README: all listed values are machine-learned estimates of what the stated method would give and should not be cited as calculations or measurements. Some random noise has been added.

Within the ML-HSE06 approximation, the binding energy (cost of moving the two defects far apart, all species neutral) for the first-neighbour pair formed by a single Zn vacancy and Ru at a site normally held by Zn in ZnO (P63mc) takes the value about 3.18 eV.
The ML-r2SCAN best-site segregation energy (interface minus semiconductor interior) for N substituting for Si at the Si(111) face beneath a layer of Ti3Rh5 (relaxed from COD 1523696) (remark: an idealized interface) is -2.0 eV.
ML-HSE06 cumulative binding energy for a monovacancy with three N and one Zn substituted in its first shell in silicon (remark: all defects neutral): about 9.1 eV.
The ML-HSE06 value of the binding energy (separated minus paired, all defects neutral) for a pair of adjacent defects in SnO comprising an interstitial B atom and the H interstitial is about 1.5 eV.
With exchange and correlation described by ML-HSE06, the binding energy for germanium containing one Fe atom in place of a host Ge atom and Be on the Ge sublattice as nearest neighbours (remark: all defects neutral) is about 0.46 eV.
ML-r2SCAN puts the work of separation (relaxed, with the impurity staying on whichever surface gives the lower energy) for RuAl(110) bonded to tungsten carbide-type MoC(10-10) with Al at a coverage of 0.25 ML in between (remark: not checked against measurements) at 1.71 J/m2.
Applied to the W_i defect at the interface of CaSi on Ge(001) (remark: an idealized interface), ML-r2SCAN gives the segregation energy (energy change on moving the dopant from inside the semiconductor to its most stable interface site) as -2.00 eV.
With exchange and correlation described by ML-HSE06, the binding energy (cost of moving the two defects far apart, all species neutral) for the 1NN complex of Bi substituting for O with Sc on the Be sublattice in BeO is about 3.5 eV.
The table lists the ML-HSE06 pair binding energy for the 1NN complex of vanadium at a site normally held by In with an extra Cl atom between lattice sites in InGaAs2 (remark: all defects neutral) as 0.9 eV.
Within ML-HSE06, the binding energy (cost of moving the two defects far apart, all species neutral) for the nearest-neighbour configuration of substitutional Cl on the Ge site and the Li-on-Ge substitution in germanium comes to about 2.3 eV.
The pairing energy (isolated neutral defects minus neutral pair, positive if bound) obtained with ML-HSE06 for C (Fd-3m) with substitutional Sb sitting right next to the Mg_C substitutional defect is about 7.1 eV.
Checked the ML-HSE06 pair binding energy (energy of the isolated neutral defects minus that of the neutral pair) for an interstitial Li atom captured by the B monovacancy in bulk hexagonal BN and got about 6.27 eV.
Using ML-HSE06, we find that the neutral-pair binding energy for substitutional Mg on the Sn site directly beside the Nb_i defect in rutile SnO2 is 6.2 eV.
Next is an interstitial Hf atom adjacent to the Ni_i defect in Si (Fd-3m), where ML-HSE06 puts the neutral-pair binding energy at 1.43 eV.
Within the ML-HSE06 approximation, the neutral complex binding energy for a pair of adjacent defects in bulk 2H-WSe2 comprising the Cu_W substitutional defect and a single F interstitial takes the value 0.9 eV.
